Approximate values from a learned model for known or invented materials

When the Mg-Nb-Pd-Ga compound MgNbPdGa [#216] is calculated with ML-DFT-HSE06, the estimated VBM–CBM gap is 0.00 eV. We ran ML-r2SCAN+rVV10 on amorphous Si91Sn7Ge2 oxide (remark: a learned potential made the glass) and found that its material density is 2.51 g/cm³. When a (11-21)-oriented surface of cesium indium carbide (CsInC<sub>4</sub>) [#191] is calculated with ML-DFT-r2SCAN, the E<sub>vac</sub> − E<sub>F</sub> is 2.60 eV. We ran ML-DFT-HSE06 on K3ScPd2C8 [Pm] and found that its optical dielectric constant is 4.44. When Bi<sub>3</sub>AsTe<sub>6</sub> [#11] is calculated with ML-r2SCAN+rVV10, the estimated VBM–CBM gap is 0.43 eV. When SrNi3S4 [Pm-3n] is calculated with ML-DFT-HSE06, the estimated VBM–CBM gap is 0.10 eV. We ran ML-DFT-r2SCAN on BaLi<sub>6</sub>BeBH<sub>13</sub> [#15] and found that its hole effective mass m<sub>h</sub>* is 1.98 mₑ. When the Mn-Ni-Au compound MnNiAu [#63] is calculated with ML-DFT-r2SCAN, the enthalpy of formation is -0.20 eV per atom. We ran ML-HSE06 + spin-orbit coupling on the In<sub>0.1875</sub>Ga<sub>0.8125</sub>As<sub>0.625</sub>Sb<sub>0.375</sub>–In<sub>0.3125</sub>Al<sub>0.3125</sub>Ga<sub>0.375</sub>As heterointerface on a (001) InP substrate (remark: this method failed a lab check) and found that its valence band discontinuity ΔE<sub>v</sub> (positive if higher in In<sub>0.1875</sub>Ga<sub>0.8125</sub>As<sub>0.625</sub>Sb<sub>0.375</sub>) is 0.46 eV. We ran ML-r2SCAN+rVV10 with HSE06 band edges on Fm-3m LaH2(110) on Cmcm InBr(110) (remark: this method failed a lab check) and found that its electron barrier height is 0.03 eV. When scandium molybdenum germanide (Sc<sub>3</sub>Mo<sub>2</sub>Ge<sub>4</sub>) [#62] is calculated with ML-DFT-r2SCAN, the enthalpy of formation is -0.69 eV per atom. We ran ML-DFT-r2SCAN on the In-Ag-Cu compound In<sub>5</sub>Ag<sub>4</sub>Cu [#123] and found that its enthalpy of formation is 0.02 eV per atom.